Predictions of a model fitted to DFT for known or invented materials (not calculations).

ML-r²SCAN with HSE06 band edges gives the TaPt3–In2AsP (001) interface (remark: this method failed a lab check) a barrier height ΦBn of 0.05 eV.
ML-r²SCAN with HSE06 band edges gives the ErGa2–Si (111) interface, with F segregation (remark: this method failed a lab check; 4f levels left out) a barrier height ΦBn of 0.31 eV.
ML-r²SCAN with HSE06 band edges gives the HfN–F-terminated diamond (100) interface (remark: this method failed a lab check) a barrier height ΦBn of 0.57 eV.
ML-r²SCAN with HSE06 band edges gives the ScRe2–GaN (000-1) interface (remark: this method failed a lab check) a barrier height ΦBn of 0.09 eV.
ML-r²SCAN with HSE06 band edges predicts that the LaZn–InP (100) interface (remark: this method failed a lab check) has a barrier height ΦBn of -0.01 eV.
ML-r²SCAN with HSE06 band edges gives the Pt2Ga3–CdZnTe2 (001) interface (remark: this method failed a lab check) a barrier height ΦBn of 0.65 eV.
ML-r²SCAN with HSE06 band edges gives the HfMo2–Si (111) interface (remark: this method failed a lab check) a barrier height ΦBn of 0.33 eV.
ML-r²SCAN with HSE06 band edges predicts that the NbN–Si (100) interface (remark: this method failed a lab check) has a barrier height ΦBn of 0.61 eV.
ML-r²SCAN with HSE06 band edges predicts that the TiH2–Si (100) interface (remark: this method failed a lab check) has a barrier height ΦBn of 0.30 eV.
ML-r²SCAN with HSE06 band edges gives the RhSi–InAlP2 (110) interface (remark: this method failed a lab check) a barrier height ΦBn of 1.13 eV.
ML-r²SCAN with HSE06 band edges gives PdTe2 on AlN(000-1) (remark: this method failed a lab check) a barrier height ΦBn of 3.36 eV.
ML-r²SCAN with HSE06 band edges predicts that the Nb3Se4–AlGaN2 (10-10) interface (remark: this method failed a lab check) has a barrier height ΦBn of 1.90 eV.